Machine-learning estimates, not calculations

{"compound": "monoclinic HfO2", "space_group": "P21/c", "system": "Mn replacing a Hf atom paired with interstitial Li", "method": "ML-estimated HSE06", "binding energy (positive if they attract) (Fermi level at the conduction band's bottom) [eV]": 1.2}